Estimates, from a fitted model

For each compound: ML-estimated thermal conductivity [W/(cm K)]; ML-estimated highest zone-center phonon frequency [cm⁻¹]; ML-estimated formation energy [eV/atom]; ML-estimated Vickers hardness H_V [GPa]
CsAsO2: 0.0127 780 -1.7 1.4
ZnGe<sub>0.9</sub>Sn<sub>0.1</sub>P<sub>2</sub>: 0.193 400 -0.27 10
BeSiP2: 0.65 610 -0.50 13
Cd<sub>3</sub>Se<sub>2</sub>Cl<sub>2</sub>: 0.0087 250 -0.9 0.74
K<sub>3</sub>SeH: 0.0162 730 -0.9 0.74
La<sub>5</sub>Bi<sub>3</sub>: 0.0239 140 -1.0 2.0
Eu0.25Ba0.75Cd2As2 (space group P-3m1): 0.0161 180 -0.72 2.5
Be<sub>2</sub>(NO<sub>3</sub>)(OH)·H<sub>2</sub>O: 0.0268 3200 -1.5 1.8
Cu<sub>3</sub>NbS<sub>3.54</sub>Se<sub>0.46</sub>: 0.0287 440 -0.70 3.5
Ba<sub>0.4</sub>Sr<sub>0.6</sub>SnO<sub>3</sub>: 0.0366 760 -2.6 10
Eu3TlI9: 0.0063 140 -1.5 0.74
Nd1 Ni2 P2: 0.208 380 -1.0 5.1
SrLa<sub>2</sub>F<sub>8</sub>: 0.0239 430 -4.4 2.7
Mn<sub>3</sub>Ni<sub>3</sub>P<sub>3</sub>Pt<sub>10</sub>: 0.141 350 -0.44 4.1
KYCd3S5O20: 0.0174 1200 -1.9 3.0
cupric iodide (space group C2/m, #12): 0.0144 190 -0.22 0.75